Formula; Space group; Method; εs
Bi1 Ga1 In2 S6; P21/c, no. 14; ML-r2SCAN and r2SCAN+rVV10; 20.2